## amorphous Si80Sr20 oxide
ML-DFT-r2SCAN results
remark: a learned potential made the glass
estimated gap with tail states: 4.35 eV

## melt-quenched amorphous GeTaAlON (14.6 at.% Ge, 13.9 at.% Ta, 6.3 at.% Al, 48.9 at.% O and 16.3 at.% N)
ML-DFT-HSE06 results
remark: a learned potential made the glass
estimated gap with tail states: 3.59 eV

## melt-quenched amorphous SiYON (26.8 at.% Si, 11.5 at.% Y, 43.9 at.% O and 17.9 at.% N)
ML-DFT-r2SCAN results
remark: a learned potential made the glass
estimated gap with tail states: 3.67 eV

## amorphous Al68Sr32 oxynitride with 19% N
ML-DFT-HSE06 results
remark: a learned potential made the glass
estimated gap with tail states: 3.72 eV

## amorphous Ge56Ti44 oxide
ML-DFT-HSE06 results
remark: a learned potential made the glass
estimated gap with tail states: 4.43 eV

## amorphous Ge18As17Si47Se18
ML-r2SCAN+D3 results
remark: a learned potential made the glass
estimated gap without tail states: 1.53 eV

## amorphous Sb8S92
ML-DFT-HSE06 results
remark: a learned potential made the glass
estimated gap without tail states: 2.78 eV

## melt-quenched amorphous germanium magnesium oxide (Ge0.89Mg0.11O1.89)
ML-DFT-r2SCAN results
remark: a learned potential made the glass
estimated gap with tail states: 3.48 eV

## melt-quenched amorphous Te-Se-Ge-As (24 at.% Se, 18 at.% Ge and 8 at.% As, balance Te)
ML-DFT-HSE06 results
remark: a learned potential made the glass
estimated gap without tail states: 1.54 eV

## melt-quenched amorphous TaYSiScON (13.2 at.% Ta, 11.7 at.% Y, 10.2 at.% Si, 2.6 at.% Sc, 37.4 at.% O and 24.9 at.% N)
ML-DFT-HSE06 results
remark: a learned potential made the glass
estimated gap with tail states: 3.64 eV

## melt-quenched amorphous Se-Ge-Sb (8 at.% Ge and 6 at.% Sb, balance Se)
ML-DFT-HSE06 results
remark: a learned potential made the glass
estimated gap without tail states: 2.08 eV

## melt-quenched amorphous silicon lanthanum tantalum oxide (La/(Si+La+Ta) = 0.33, Ta/(Si+La+Ta) = 0.33)
ML-DFT-r2SCAN results
remark: a learned potential made the glass
estimated gap with tail states: 4.11 eV

## amorphous La63Sc25Sb12 oxide
ML-DFT-HSE06 results
remark: a learned potential made the glass
estimated gap with tail states: 4.66 eV

## melt-quenched amorphous YSiAlON (20.1 at.% Y, 12.4 at.% Si, 6.2 at.% Al, 55.1 at.% O and 6.1 at.% N)
ML-DFT-HSE06 results
remark: a learned potential made the glass
estimated gap with tail states: 4.77 eV

## amorphous Sb52Ta48 oxynitride with 20% N
ML-DFT-r2SCAN results
remark: a learned potential made the glass
estimated gap with tail states: 2.50 eV

## amorphous Ge26Si5Te36Se33
ML-DFT-HSE06 results
remark: a learned potential made the glass
estimated gap without tail states: 1.62 eV

## amorphous As35Sb23Ga4S38
ML-r2SCAN+D3 results
remark: a learned potential made the glass
estimated gap without tail states: 1.43 eV

## amorphous As85Y15 oxynitride with 14% N
ML-DFT-r2SCAN results
remark: a learned potential made the glass
estimated gap with tail states: 2.86 eV

## melt-quenched amorphous silicon tantalum aluminum oxide (Ta/(Si+Ta+Al) = 0.43, Al/(Si+Ta+Al) = 0.04)
ML-DFT-HSE06 results
remark: a learned potential made the glass
estimated gap with tail states: 5.05 eV

## melt-quenched amorphous yttrium silicon strontium oxide (Si/(Y+Si+Sr) = 0.26, Sr/(Y+Si+Sr) = 0.19)
ML-DFT-HSE06 results
remark: a learned potential made the glass
estimated gap with tail states: 5.16 eV

## melt-quenched amorphous Te-Ge-As (21 at.% Ge and 15 at.% As, balance Te)
ML-DFT-HSE06 results
remark: a learned potential made the glass
estimated gap without tail states: 1.30 eV

## amorphous Al62Y38 oxynitride with 40% N
ML-DFT-HSE06 results
remark: a learned potential made the glass
estimated gap with tail states: 3.72 eV

## amorphous As29Ge11Se60
ML-DFT-HSE06 results
remark: a learned potential made the glass
estimated gap without tail states: 2.28 eV

## melt-quenched amorphous As-S-Si (39 at.% S and 10 at.% Si, balance As)
ML-DFT-HSE06 results
remark: a learned potential made the glass
estimated gap without tail states: 2.30 eV

## melt-quenched amorphous Ga-Ge-Te-Se (30 at.% Ge, 27 at.% Te and 9 at.% Se, balance Ga)
ML-r2SCAN+D3 results
remark: a learned potential made the glass
estimated gap without tail states: 1.39 eV

## amorphous Si13Ga2Te77Se8
ML-r2SCAN+D3 results
remark: a learned potential made the glass
estimated gap without tail states: 1.05 eV

## melt-quenched amorphous silicon yttrium scandium oxide (Si0.81Y0.15Sc0.04O1.905)
ML-DFT-HSE06 results
remark: a learned potential made the glass
estimated gap with tail states: 5.97 eV

## amorphous Si77Al18Sr5 oxide
ML-DFT-HSE06 results
remark: a learned potential made the glass
estimated gap with tail states: 5.86 eV

## amorphous Ta48Al32As20 oxide
ML-DFT-HSE06 results
remark: a learned potential made the glass
estimated gap with tail states: 4.75 eV

## melt-quenched amorphous SiLaYON (17.6 at.% Si, 12.5 at.% La, 9 at.% Y, 48.2 at.% O and 12.8 at.% N)
ML-DFT-r2SCAN results
remark: a learned potential made the glass
estimated gap with tail states: 3.42 eV

## melt-quenched amorphous Te-S-Ge-Ga (23 at.% S, 8 at.% Ge and 4 at.% Ga, balance Te)
ML-r2SCAN+D3 results
remark: a learned potential made the glass
estimated gap without tail states: 1.04 eV

## melt-quenched amorphous S-As-Ge (17 at.% As and 13 at.% Ge, balance S)
ML-r2SCAN+D3 results
remark: a learned potential made the glass
estimated gap without tail states: 2.35 eV